All values below are estimates from a machine-learned model of what the named method would give, not calculations or measurements. Some random noise has been added.

Note that the ML-estimated r2SCAN+rVV10 work of adhesion (energy per area to part the interface into relaxed surfaces, leaving the impurity where the energy is lower) for a film of Pd(001) on β-silicon nitride-type Si3N4(0001) with 2.7 atoms of O per square nanometre at the interface (remark: this method failed its lab check) is 1.93 J/m2.
The ML-estimated r2SCAN+rVV10 prediction for the interfacial work of separation of the interface between Sn(100) and rock salt-type NbC(001) containing B at 1/3 monolayer coverage (remark: this method has passed no lab check, and failed one on pairs that react) is 1.5 J/m2.
Entry for W(110)/SrMoO3(110) (cubic perovskite structure) with a sheet density of 9.0e14 B atoms per cm² between film and substrate (remark: not checked against measurements): ML-estimated r2SCAN work of separation (relaxed separated slabs minus the joined interface, per unit area, with the impurity on its preferred side) = about 2.0 J/m2.
Here the relaxed separation work for Mg(0001) on fluorite-type CaF2(111) with 13.1 atoms of B per square nanometre between them (remark: not checked against measurements) is given by ML-estimated r2SCAN as 0.36 J/m².
Density functional theory with ML-estimated r2SCAN puts the relaxed work of adhesion for a layer of Ag(001) on a substrate of V-ended SrVO3(001) (cubic perovskite structure) with O impurities at 8.2e14 cm⁻² sandwiched between them (remark: not checked against measurements) at 1.3 J/m2.
In the ML-estimated r2SCAN description of the interface between TiN(001) and La-ended La2SiO5(010) (X1 oxyorthosilicate structure) containing F at an areal density of 5.7 nm^-2 (remark: not checked against measurements), the relaxed work of separation (impurity left on the energetically preferred surface) is about 1.7 J/m².
The work of adhesion (energy per area to part the interface into relaxed surfaces, leaving the impurity where the energy is lower) for Cd(0001) on ZrO2(101) (tetragonal zirconia structure) with Mn at 4.4 atoms per nm² between them (remark: not checked against measurements), according to ML-estimated r2SCAN, is 0.85 J/m².
In this work, the work of separation (relaxed, with the impurity staying on whichever surface gives the lower energy) for Li(110) on ζ-Fe2N-type Mo2C(111) with S at a coverage of 1/4 ML trapped beneath the film (remark: this method has passed no lab check, and failed one on pairs that react) at the ML-estimated r2SCAN+rVV10 level is 2.3 J/m².
The entry for CuPd(110) on rock salt-type VN(001) with F at 1/2 monolayer coverage where the two meet (remark: not checked against measurements) records the ML-estimated r2SCAN work of adhesion (energy per area to part the interface into relaxed surfaces, leaving the impurity where the energy is lower) as 0.4 J/m2.
The relaxed work of separation (impurity left on the energetically preferred surface) obtained with ML-estimated r2SCAN for Ir(111) on rock salt-type TaN(001) with O at 2.1 atoms per nm² between them (remark: not checked against measurements) is 2.7 J/m².
Result for NiAl(110) deposited over 8.3e14 atoms/cm² of O on rock salt-type ZrC(001) (remark: not checked against measurements), ML-estimated r2SCAN level, work of separation (relaxed, with the impurity staying on whichever surface gives the lower energy): 0.8 J/m².
Within ML-estimated r2SCAN, the relaxed work of separation (impurity left on the energetically preferred surface) for the TiN(001)/TiSi2(111) (C49 structure) interface after the addition of an amount of H equivalent to 0.07 ML (remark: not checked against measurements) comes to 0.9 J/m2.
Property: separation energy per unit area (after relaxation, impurity kept on the side that minimizes the energy); system: Y-ended aluminium diboride-type YB2(11-21) coated with NiAl(110), with 3.5e14 atoms/cm² of F at the boundary (remark: not checked against measurements); ML-estimated r2SCAN value: about 1.1 J/m2.
